A fitted model's guesses for known or invented materials

When tetragonal Nb-Fe-Co-Ni compound Nb3Fe3CoNi [P4/mmm] is calculated with ML-r²SCAN, the predicted band gap is 0.00 eV. We ran ML-r2SCAN with HSE06 band edges on O vacancy in BTaO4 [C2/c] (remark: further charges may be stable) and found that its transition level above valence band (+1/0) is 3.97 eV. When Fm-3m ZrN(100)/P4/mbm KAlF4(001) is calculated with ML-r2SCAN+rVV10 (remark: this method failed a lab check), the work of separation is 0.22 J/m². We ran ML-r2SCAN+rVV10 with HSE06 band edges on Ni(001) on BaSO4(100) (baryte structure) and found that its electron barrier is 3.23 eV. When an amorphous SiO2/HfO2 gate stack with 75% Sn–25% Rb oxide dipole layer is calculated with ML-r²SCAN (remark: a learned potential made the glass; this method failed a lab check; the HfO2 is largely crystalline), the threshold shift is -0.588 V. When an amorphous SiO2/HfO2 gate stack with 75% W–25% Nb oxide dipole layer is calculated with ML-r²SCAN (remark: a learned potential made the glass; this method failed a lab check; the HfO2 is largely crystalline), the threshold shift is -0.204 V. When amorphous W-doped SiO2 (17 cation % W) is calculated with ML-r2SCAN+rVV10 (remark: a learned potential made the glass), the Young's modulus is 56 GPa. We ran ML-r2SCAN+rVV10 with HSE06 band edges on R-3m Sb(0001) on P-6m2 GaSe(0001) (remark: this method failed a lab check) and found that its electron barrier is 0.54 eV. When triclinic barium vanadium cobalt oxide (Ba2V6CoO18) [P-1] is calculated with ML-HSE06, the electronic permittivity is 3.92. When Ba on Rb's site in RbOH·H2O [Cmc21] is calculated with ML-r2SCAN with HSE06 band edges (remark: further charges may be stable), the transition level above valence band (+1/0) is 6.06 eV. We ran ML-r²SCAN on Ti and V on each other's sites in TiV2Tc2 [I4/mmm] (charge: 0) and found that its energy to exchange two nearby atoms is 0.28 eV. When a-Te33Al6.3O30.9N29.7 is calculated with ML-r2SCAN+rVV10 (remark: a learned potential made the glass), the density is 4.95 g/cm³. When a single H ↔ S site swap in monoclinic C7H4N4S [P21/c] (charge: 0) is calculated with ML-r2SCAN+rVV10, the energy to exchange two nearby atoms is 0.78 eV. When triclinic CuY2CsS2Se2 [P-1] is calculated with ML-HSE06, the predicted band gap is 2.09 eV. We ran ML-r2SCAN with HSE06 band edges on the interface between RuZn3 and AlGaN2(000-1) (remark: this method failed a lab check) and found that its electron barrier is 2.55 eV. We ran ML-HSE06 with spin–orbit coupling on the InPSb (43.75% Sb)–InAs heterointerface (substrate: InAs0.6875Sb0.3125(110)) (remark: this method failed a lab check) and found that its hole barrier from the first layer into the second is 0.13 eV. We ran ML-r²SCAN on the Vac_V× defect in tetragonal Ta-V-Pd-Al compound TaV13Pd2Al4 [P4/m] (V-rich) and found that its defect formation energy is 1.77 eV. We ran ML-r²SCAN on trigonal Zr2N2Se [P-3m1] and found that its mean electron mass is 0.40 m_e. When Pm-3m Ca3BiN(110)/P63mc ZnO(11-20) is calculated with ML-r2SCAN+rVV10 (remark: this method failed a lab check), the work of separation is 1.35 J/m². When orthorhombic cesium sodium titanium oxide (CsNaTiO3) [Cmcm] (at 300 K) is calculated with ML-r²SCAN, the isotopically pure lattice thermal conductivity is 4.3 W/(m K). When R32 Ni3S2(10-11) deposited on Pm-3m RbGeI3(100), fit 3 is calculated with ML-r2SCAN+rVV10 with HSE06 band edges (remark: this method failed a lab check), the electron barrier is 0.49 eV. We ran ML-r²SCAN on the (21-30) surface of TaSi4N7 [P63mc] and found that its ionization energy is 5.86 eV. We ran ML-r2SCAN+D3 on amorphous antimony-tellurium (16 at.% Sb and 84 at.% Te) (remark: a learned potential made the glass) and found that its formation energy is 0.07 eV/atom. When amorphous Ca33Bi23Se44 is calculated with ML-r2SCAN with HSE06's shift (remark: a learned potential made the glass; this method failed a lab check), the predicted Tauc gap is 1.63 eV. We ran ML-r2SCAN+U+rVV10 on tetragonal Ag16Cr8NaK7Cl48 [P4/mmm] and found that its hole mass is 2.12 m_e. When monolayer PtTe2/V(100) is calculated with ML-r2SCAN+rVV10 with HSE06 band edges (remark: this method failed a lab check), the electron barrier is 1.32 eV. When tetragonal thorium tin oxide (Th2SnO5) [P4/nmm] is calculated with ML-r2SCAN and HSE06, the static permittivity is 29.8. When Li7PS2 [R-3] is calculated with ML-r2SCAN+rVV10, the hole mass is 1.08 m_e. When monoclinic PaCrCaSrO6 [Pc] is calculated with ML-r2SCAN+U, the mean electron mass is 12.7 m_e. We ran ML-r2SCAN+rVV10 with HSE06 band edges on the Sn(100)/SnO2(110) interface and found that its electron barrier is -0.42 eV. We ran ML-r2SCAN+U on Zr8Zn3Ge4PdO24 [C2] (remark: without LO-TO splitting) and found that its top optical phonon is 771 cm-1. We ran ML-r2SCAN+rVV10 on monoclinic calcium gadolinium ruthenium oxide (Ca2GdRuO6) [C2/m] and found that its hole mass is 3.3 m_e.